Surrogate-model predictions

P-6m2 ZrTe(10-11) on P63/mmc Dy(10-11)
functional: ML-estimated r2SCAN+rVV10
work of separation: 2.2 J/m²

Pm-3m ScRh₃(100)/R-3m CaCN₂(01-12) stack
functional: ML-estimated r2SCAN+rVV10
remark: this method failed a lab check: work of separation
work of separation: 1.2 J/m²

P6/mmm SrAg5(0001) on P63/mmc La(0001)
functional: ML-estimated r2SCAN+rVV10
work of separation: 2 J/m²

Pm-3m YbHg(100)/Pna2₁ ZnCl₂(100) stack
functional: ML-estimated r2SCAN+rVV10
remark: this method failed a lab check: work of separation
work of separation: 1.7 J/m²

Fm-3m TaC(100)/R-3m SmSI(0001) stack
functional: ML-estimated r2SCAN+rVV10
remark: this method failed a lab check: work of separation
work of separation: 0.4 J/m²

CuZn(110) on a SrO-terminated cubic perovskite-structured SrTiO₃(001) substrate
functional: ML-estimated r2SCAN+rVV10
remark: this method failed a lab check: a work of adhesion's change between two substrates
work of separation: 0.8 J/m²

Fd-3m SrPd₂(100)/P4/nmm ZrSiS(001) stack
functional: ML-estimated r2SCAN+rVV10
work of separation: 1.5 J/m²

P63/mmc Er(0001) on P42/nmc HgI2(001)
functional: ML-estimated r2SCAN+rVV10
remark: this method failed a lab check: work of separation
work of separation: 2.3 J/m²